Machine-learning estimates, not calculations

ML-estimated HSE06 run on polar orthorhombic HfO2, Sn on Hf's site next to interstitial N finished: complex binding energy for total charge +1 = 0.27 eV